{"compound": "Bi3SnAl2K", "space_group": "No. 160", "system": "Ba on the Al site (BaAl)", "method": "ML-r2SCAN+rVV10 with HSE06 band edges", "remark": "further charges may be stable", "donor level (+/0) above Ev [eV]": 0.15}
{"compound": "In3NiSc8", "space_group": "No. 186", "method": "ML-r²SCAN", "predicted band gap [eV]": 0.00}
{"compound": "Au10Ag5Lu9", "space_group": "No. 63", "method": "ML-r²SCAN", "unscreened plasma frequency [eV]": 3.19}
{"compound": "(Dy,Pa)Ox-inserted amorphous SiO2/HfO2 at a cation dose of 3.6×10¹⁴ cm⁻² (50% Dy, 50% Pa)", "method": "ML-r²SCAN", "remark": "a learned potential made the glass; this method failed a lab check; the HfO2 is largely crystalline", "threshold voltage shift [V]": -0.183}
{"compound": "MnSr2RaPHF4", "space_group": "No. 166", "method": "ML-r²SCAN", "heat of formation [eV/atom]": -2.78}
{"compound": "Ir (111) bonded to HfSiO4 (101) (zircon type)", "method": "ML-r2SCAN+rVV10 with HSE06 band edges", "Ec − EF at the interface [eV]": 4.51}
{"compound": "Sn2Sr3O7(130) slab", "space_group": "No. 63", "method": "ML-r2SCAN+rVV10", "surface energy γ [J m⁻²]": 1.31}
{"compound": "Sn (100) bonded to NaTaO3 (001) (orthorhombic perovskite type)", "method": "ML-r2SCAN+rVV10 with HSE06 band edges", "Ec − EF at the interface [eV]": 0.07}